Estimated by a model fitted to DFT

ML-r²SCAN+rVV10 run on Bi2Te3(0001) [R-3m] deposited on CuI(111)B [F-43m] finished: work of separation W_sep = 0.3 J m⁻²
ML-r²SCAN+rVV10 run on P-31c Ti3O(10-10) on P63mc ZnO(10-10) (remark: this method failed a lab check: work of separation) finished: work of separation W_sep = 3 J m⁻²
ML-r²SCAN+rVV10 run on Im-3m Ta(110) on Ia-3 Mg3P2(110) (remark: this method failed a lab check: work of separation) finished: work of separation W_sep = 2.6 J m⁻²
ML-r²SCAN+rVV10 run on W(110) on BaF2(111) (fluorite structure) (remark: this method failed a lab check: a work of adhesion's change between two substrates) finished: work of separation W_sep = 0.7 J m⁻²
ML-r²SCAN+rVV10 run on P-3m1 CaI2(0001) on P-3c1 Mg4Nb2O9(0001) finished: work of separation W_sep = 0.3 J m⁻²
ML-r²SCAN+rVV10 run on NdZn(111) [Pm-3m] deposited on KF(100) [Fm-3m] (remark: this method failed a lab check: work of separation) finished: work of separation W_sep = 0.6 J m⁻²
ML-r²SCAN+rVV10 run on NbGa3(101) [I4/mmm] deposited on NaHF2(11-20) [R-3m] (remark: this method failed a lab check: work of separation) finished: work of separation W_sep = 0.6 J m⁻²
ML-r²SCAN+rVV10 run on ZnTe(100) [F-43m] deposited on PtGeSe(010) [Pca21] finished: work of separation W_sep = 0.7 J m⁻²
ML-r²SCAN+rVV10 run on CaPtO3(110) [Cmcm] deposited on Bi2Se3(0001) [R-3m] finished: work of separation W_sep = 0.4 J m⁻²
ML-r²SCAN+rVV10 run on Nb5Se4(100) [I4/m] deposited on TaAs2(20-1) [C2/m] finished: work of separation W_sep = 0.7 J m⁻²
ML-r²SCAN+rVV10 run on SrSn(001) [Cmcm] deposited on Ag(111) [Fm-3m] finished: work of separation W_sep = 1.3 J m⁻²
ML-r²SCAN+rVV10 run on Fe(110) [Im-3m] deposited on Al2O3(100) [C2/m] (remark: this method failed a lab check: work of separation) finished: work of separation W_sep = 0.8 J m⁻²
ML-r²SCAN+rVV10 run on Cu(111) [Fm-3m] deposited on KErTe2(0001) [R-3m] (remark: this method failed a lab check: work of separation) finished: work of separation W_sep = 0.4 J m⁻²
ML-r²SCAN+rVV10 run on Fd-3m ZnGa2O4(110) on Pnma GdAlO3(100) finished: work of separation W_sep = 1.8 J m⁻²
ML-r²SCAN+rVV10 run on Cu(111) [Fm-3m] deposited on ThSe2(001) [Pnma] (remark: this method failed a lab check: work of separation) finished: work of separation W_sep = 1.6 J m⁻²
ML-r²SCAN+rVV10 run on Fm-3m NdTe(100) on Pna21 ZnCl2(110) (remark: this method failed a lab check: work of separation) finished: work of separation W_sep = 0.8 J m⁻²
ML-r²SCAN+rVV10 run on P63/mmc Mo2GaC(10-10) on F-43m SiC(110) (remark: this method failed a lab check: work of separation) finished: work of separation W_sep = 2.2 J m⁻²
ML-r²SCAN+rVV10 run on AlTi4N3(0001) [P63/mmc] deposited on Pt2Si3(0001) [P63/mmc] finished: work of separation W_sep = 4.5 J m⁻²
ML-r²SCAN+rVV10 run on Pm-3m FeNi3(110) on Fddd RuAl2(111) (remark: this method failed a lab check: work of separation) finished: work of separation W_sep = 3.4 J m⁻²
ML-r²SCAN+rVV10 run on Fm-3m BaS(100) on Fm-3m Li2Te(110) finished: work of separation W_sep = 0.6 J m⁻²
ML-r²SCAN+rVV10 run on Ga(010) in contact with ZrO2(100) (polar orthorhombic hafnia type) (remark: this method failed a lab check: a work of adhesion's change between two substrates) finished: work of separation W_sep = 0.9 J m⁻²
ML-r²SCAN+rVV10 run on P63/mmc NiSb(10-11) on Pmmn Ag3Sn(001) finished: work of separation W_sep = 1.9 J m⁻²
ML-r²SCAN+rVV10 run on R-3 CrCl3(0001) on P-3m1 CaI2(0001) finished: work of separation W_sep = 0.2 J m⁻²
ML-r²SCAN+rVV10 run on MgAu(110) [Pm-3m] deposited on LaRu2(100) [Fd-3m] finished: work of separation W_sep = 2.4 J m⁻²
ML-r²SCAN+rVV10 run on RbTmO2(10-14) [R-3m] deposited on CsAu(110) [Pm-3m] finished: work of separation W_sep = 0.4 J m⁻²
ML-r²SCAN+rVV10 run on Al(100) [Fm-3m] deposited on BaMg2Sb2(0001) [P-3m1] (remark: this method failed a lab check: work of separation) finished: work of separation W_sep = 0.8 J m⁻²
ML-r²SCAN+rVV10 run on Zn(0001) [P63/mmc] deposited on LuMg(111) [Pm-3m] finished: work of separation W_sep = 2.3 J m⁻²
ML-r²SCAN+rVV10 run on MgRh2O4(100) [Fd-3m] deposited on FeSe2(101) [Pnnm] finished: work of separation W_sep = 1.8 J m⁻²
ML-r²SCAN+rVV10 run on PaIr3(111) [Pm-3m] deposited on Au(111) [Fm-3m] finished: work of separation W_sep = 3.3 J m⁻²
ML-r²SCAN+rVV10 run on Ga2O3(10-11) [R-3c] deposited on BaMg2Bi2(10-11) [P-3m1] finished: work of separation W_sep = 1.2 J m⁻²
ML-r²SCAN+rVV10 run on Pt(111) in contact with ζ-Fe2N-structured Mo2C(101) (remark: this method has passed no lab check, and failed one on pairs that react) finished: work of separation W_sep = 4.1 J m⁻²
ML-r²SCAN+rVV10 run on InSiTe3(0001) [P-31m] deposited on Hf2N2S(0001) [P-3m1] finished: work of separation W_sep = 0.4 J m⁻²